Estimates, from a fitted model

For each compound: ML-estimated C12 [GPa]; ML-estimated Debye temperature Θ_D [kelvin]; ML-estimated atomic volume [Å³]; ML-estimated formation energy [eV/atom]; ML-estimated thermal conductivity λ [W/(m K)]
Li3SeF 29.1 490 12.79 -2.11 3.14
YNiCa4Ge2 30.4 300 26.4 -0.61 1.28
Na3Co2F9 28.0 350 12.45 -2.55 2.45
Mn$_{0.67}$Ni$_{0.33}$ 84 410 12.70 -0.13 24.6
KTb3Yb3F19 39.2 340 13.13 -4.19 1.75
GeTa$_{3}$ 133 260 17.09 -0.24 11.6
In$_{0.89}$Sn$_{0.11}$ 37.6 110 26.0 -0.06 43.7
Cl$_{14}$Cs$_{3}$Ga$_{2}$Rb$_{5}$ 8.2 150 32.6 -2.06 0.475
Ti0.9V0.1 87 330 17.20 -0.01 10.8
Co$_{3}$Pb$_{2}$ 70 220 16.19 0.15 8.1
Y2GeF2 49.1 370 18.78 -2.88 2.83
WI6 7.9 100 37.6 -0.14 0.85
W5SiC2 235 390 12.42 -0.10 15.6
Se2S3 4.79 160 26.2 0.00 1.84
DyCuAu2 90 200 18.19 -0.57 34.7
Ce$_{2}$F$_{4}$Se 51 320 16.56 -3.92 2.35
In2Ti2O7 141 530 11.31 -2.65 2.46
F$_{9}$Rb$_{2}$RhZn$_{2}$ 40.3 320 14.47 -2.57 1.31
IrSb$_{2}$W 119 230 19.73 -0.18 10.5
MgP2 38.1 410 22.4 -0.53 7.2
CuGa$_{2}$Ir 126 300 13.77 -0.35 7.0
Sm$_{0.5}$Ca$_{0.5}$ 22.9 180 38.2 -0.05 20.4
Fe0.41Si0.59 107 690 12.12 -0.34 10.0
Cd$_{2}$Ge 38.1 230 22.7 0.01 12.1